Estimates for ideal, clean interfaces

TiN(001) on a TiB(101) substrate by ML-r2SCAN+rVV10 (remark: this method has passed no lab check, and failed one on pairs that react) → W_sep 2.57 J/m^2
HgPo(100) (Fm3̄m) on Ti₂AlC(0001) (P6₃/mmc) by ML-r2SCAN+rVV10 → W_sep 3.41 J/m^2